## Ba2PdAs2 (space group C2/m, #12)
ML-r²SCAN results
avg. Im ε_inter for λ from 800 to 2500 nm: 9.2

## Sn7Fe2Te2 (space group Imm2)
ML-r²SCAN results
longitudinal sound velocity: 3.51 km s⁻¹

## SrMg2Hf2O7 (space group I4/mmm)
ML-r²SCAN + SOC results
conduction-band spin-splitting coefficient α: 0.0000 eV Å

## ZrMnAl3Ni9Pt4 (space group P4/mmm)
ML-r²SCAN results
C11: 291 GPa